Estimates, from a fitted model

# ML-estimated electrical resistivity [μΩ-cm]; ML-estimated bulk modulus [GPa]; ML-estimated thermal conductivity λ [W m⁻¹ K⁻¹]
GdAl0.29Si1.71 = 69 87 13
Ca-Pt-Au compound CaPtAu = 20.5 115 37
titanium cobalt oxide TiCoO2 = 71 178 9
TiSiPd = 206 175 7.3
molybdenum oxide Mo4O = 50.0 267 20
Sr-La compound Sr0.95La0.05 = 29.1 12.6 17
barium iridium arsenide BaIrAs = 158 91 5.1
Co13Pd = 8.9 185 90
praseodymium nickel arsenide PrNi4As12 = 138 111 6.8
Na(OsO3)2 (Fd-3m) = 316 159 5.4
chromium vanadium aluminum carbide Cr1.3V0.7AlC = 75 158 21
Zr4Pb2O = 160 120 4.5
Y-Pt-Bi compound YPt2Bi = 44.4 129 18
calcium ruthenium antimonide CaRu2Sb2 (I4/mmm) = 43.2 83 20
cobalt iron nitride CoFe3N = 98 174 12
Ir-Pb compound Ir4Pb5 = 105 116 9
Tb-W-Be compound Tb3WBe7 = 82 95 12
Mn-Cu compound MnCu = 16.9 99 50
IRhAg2 = 56 64 13
tungsten iron telluride W4Fe2Te8 (R-3) = 721 42.7 2.1
Co8OP7 = 93 193 11
DyNi2B2Ga = 41.2 161 22
SiB2Rh5 = 62 245 15
CeSb2Ir2 = 126 132 3.0